Estimates, from a fitted model

Ni0.74Fe0.26O has an ML-estimated bandgap of 3.54 eV.
Fe1.02Mo0.87Ni0.11P0.25Sb0.75 has an ML-estimated Debye θ of 379 K.
Ga5Te3Sb3 has an ML-estimated bandgap of 0.95 eV.
MgSnBr2I4 has an ML-estimated incompressibility of 11.0 gigapascals.
CsNaMoH4S6 has an ML-estimated average volume per atom of 22.3 Å³/atom.
HgZn2Se3 has an ML-estimated highest Γ-point phonon frequency of 230 cm-1.
RbV(SiS3)2 has an ML-estimated incompressibility of 30.5 gigapascals.
Ni0.2Cu0.8Al2O4 has an ML-estimated linear thermal expansion coefficient of 6.5 10⁻⁶/K.
CaRhPt2 has an ML-estimated hardness H of 30 GPa.
MoBe2 has an ML-estimated energy of formation of -0.39 eV per atom.
AlNi3H9 has an ML-estimated average volume per atom of 6.60 Å³/atom.
CuHg2SiTe4 has an ML-estimated bandgap of 0.62 eV.